1. Rb2ZnSnS4 (space group I-42m): ML-HSEsol enthalpy of formation -1.00 eV atom⁻¹
2. Pm-3m YMg(110)/Pmc2_1 InGaN2(010) [wurtzite (10-10)] interface: ML-r2SCAN+rVV10 (remark: this method failed a lab check) W_sep 2.91 J m⁻²
3. In(101) on YVO4(110) (zircon structure): ML-r2SCAN+rVV10 with HSE06 band edges Schottky barrier Φ_n 0.24 eV
4. Sr7PdRh8Te8O48 (space group C2): ML-r2SCAN G-modulus 44.4 GPa